C2Cr2Y (No. 70); ML-r2SCAN; width of hyperbolic range: 0.000 eV